Estimated by a model fitted to DFT

ML-predicted r²SCAN+rVV10 run on LuMg(111) (Pm-3m) on top of FePt(100) (P4/mmm) finished: interfacial work of separation = 4.17 J/m²
ML-predicted r²SCAN+rVV10 run on Pd7Se4(110) (P21212) on top of Ti2AlC(0001) (P63/mmc) finished: interfacial work of separation = 4.24 J/m²